Properties predicted by machine learning for known or invented materials (not first-principles results)

ML-r²SCAN and r²SCAN+rVV10 run on Ge1 S4 Sr3 Te1 (Cmcm) finished: birefringence = 0.05
ML-hybrid DFT (HSE06) run on MgCrO4 (magnesium chromate) (Cmcm) finished: birefringence = 0.08
ML-hybrid DFT (HSE06) run on thallium potassium selenide TlK3Se2 (C2/m) finished: birefringence = 0.07
ML-r²SCAN and r²SCAN+rVV10 run on zinc molybdenum oxide Zn2MoO4 (C2/c) finished: birefringence = 0.45